{"formula": "orthorhombic Fe₂CaRaO₆", "sg": "Cmm2, No. 35", "case": "paired Ra-on-Fe and Fe-on-Ra antisites, charge: 0", "xc": "ML-r2SCAN+U", "formation energy of a pair of neighbouring anti-site defects [eV]": 4.92}
{"formula": "hexagonal InMgY", "sg": "P6̄2m, No. 189", "case": "paired In-on-Mg and Mg-on-In antisites, charge: 0", "xc": "ML-r2SCAN", "formation energy of a pair of neighbouring anti-site defects [eV]": 0.99}
{"formula": "tetragonal ZnRu₅Si₄", "sg": "P4/mmm, No. 123", "case": "paired Si-on-Ru and Ru-on-Si antisites, charge: 0", "xc": "ML-r2SCAN", "formation energy of a pair of neighbouring anti-site defects [eV]": 2.91}
{"formula": "SiTiO4", "sg": "C2/c", "case": "Si and Ti on each other's sites, charge: 0", "xc": "ML-r2SCAN", "formation energy of a pair of neighbouring anti-site defects [eV]": 1.50}
{"formula": "monoclinic PaNdO₄", "sg": "C2/c, No. 15", "case": "paired Nd-on-Pa and Pa-on-Nd antisites, charge: 0", "xc": "ML-r2SCAN", "formation energy of a pair of neighbouring anti-site defects [eV]": 1.75}
{"formula": "monoclinic Sn₅Co₆", "sg": "C2/c, No. 15", "case": "paired Co-on-Sn and Sn-on-Co antisites, charge: 0", "xc": "ML-r2SCAN", "formation energy of a pair of neighbouring anti-site defects [eV]": 1.52}
{"formula": "Ag2Sr2UO2S4", "sg": "P21/c", "case": "Sr and Ag on each other's sites, charge: 0", "xc": "ML-r2SCAN", "formation energy of a pair of neighbouring anti-site defects [eV]": 1.88}
{"formula": "triclinic Nb₂Bi₄O₁₁", "sg": "P1̄, No. 2", "case": "paired Bi-on-Nb and Nb-on-Bi antisites, charge: 0", "xc": "ML-r2SCAN", "formation energy of a pair of neighbouring anti-site defects [eV]": 1.82}
{"formula": "orthorhombic AlCeGe", "sg": "Pmmn, No. 59", "case": "paired Ge-on-Al and Al-on-Ge antisites, charge: 0", "xc": "ML-r2SCAN", "formation energy of a pair of neighbouring anti-site defects [eV]": 0.84}
{"formula": "tetragonal Cu₂Na₅BP₂S₁₁", "sg": "I4̄2m, No. 121", "case": "paired Na-on-Cu and Cu-on-Na antisites, charge: 0", "xc": "ML-r2SCAN", "formation energy of a pair of neighbouring anti-site defects [eV]": 1.04}
{"formula": "tetragonal Al₂Ag", "sg": "I4/mcm, No. 140", "case": "paired Ag-on-Al and Al-on-Ag antisites, charge: 0", "xc": "ML-r2SCAN", "formation energy of a pair of neighbouring anti-site defects [eV]": 0.43}
{"formula": "TiTaGeC", "sg": "P-6m2", "case": "Ge and Ta on each other's sites, charge: 0", "xc": "ML-r2SCAN", "formation energy of a pair of neighbouring anti-site defects [eV]": 4.25}
{"formula": "cubic RhPS", "sg": "P2₁3, No. 198", "case": "paired P-on-S and S-on-P antisites, charge: 0", "xc": "ML-r2SCAN", "formation energy of a pair of neighbouring anti-site defects [eV]": 0.48}
{"formula": "hexagonal thorium(IV) selenide", "sg": "P6̄2m, No. 189", "case": "paired Se-on-Th and Th-on-Se antisites, charge: 0", "xc": "ML-r2SCAN+rVV10", "formation energy of a pair of neighbouring anti-site defects [eV]": 6.11}
{"formula": "hexagonal chromium(II) telluride", "sg": "P6̄m2, No. 187", "case": "paired Te-on-Cr and Cr-on-Te antisites, charge: 0", "xc": "ML-r2SCAN", "formation energy of a pair of neighbouring anti-site defects [eV]": 4.13}
{"formula": "Ba3AlSb3", "sg": "Cmce", "case": "Al and Ba on each other's sites, charge: 0", "xc": "ML-r2SCAN+rVV10", "formation energy of a pair of neighbouring anti-site defects [eV]": 3.24}
{"formula": "monoclinic Fe₂La₃", "sg": "C2/m, No. 12", "case": "paired La-on-Fe and Fe-on-La antisites, charge: 0", "xc": "ML-r2SCAN", "formation energy of a pair of neighbouring anti-site defects [eV]": 1.92}
{"formula": "cubic lanthanum zirconium oxide", "sg": "Fd3̄m, No. 227", "case": "paired Zr-on-La and La-on-Zr antisites, charge: 0", "xc": "ML-r2SCAN", "formation energy of a pair of neighbouring anti-site defects [eV]": 1.90}
{"formula": "tetragonal Al₄RhSr", "sg": "P4/nbm, No. 125", "case": "paired Sr-on-Rh and Rh-on-Sr antisites, charge: 0", "xc": "ML-r2SCAN", "formation energy of a pair of neighbouring anti-site defects [eV]": 4.21}
{"formula": "monoclinic SnAlPd₆Ba₂", "sg": "C2/m, No. 12", "case": "paired Ba-on-Pd and Pd-on-Ba antisites, charge: 0", "xc": "ML-r2SCAN", "formation energy of a pair of neighbouring anti-site defects [eV]": 2.83}
{"formula": "LaPtGa", "sg": "Pnma", "case": "Ga and Pt on each other's sites, charge: 0", "xc": "ML-r2SCAN", "formation energy of a pair of neighbouring anti-site defects [eV]": 0.81}
{"formula": "rhombohedral ScGa₃O₆", "sg": "R3̄, No. 148", "case": "paired Sc-on-Ga and Ga-on-Sc antisites, charge: 0", "xc": "ML-r2SCAN", "formation energy of a pair of neighbouring anti-site defects [eV]": 0.13}
{"formula": "orthorhombic Ni₅Zn₃PaZr", "sg": "Imma, No. 74", "case": "paired Zn-on-Ni and Ni-on-Zn antisites, charge: 0", "xc": "ML-r2SCAN", "formation energy of a pair of neighbouring anti-site defects [eV]": 0.29}
{"formula": "Pd3Nb7", "sg": "Im-3m", "case": "Nb and Pd on each other's sites, charge: 0", "xc": "ML-r2SCAN", "formation energy of a pair of neighbouring anti-site defects [eV]": 0.37}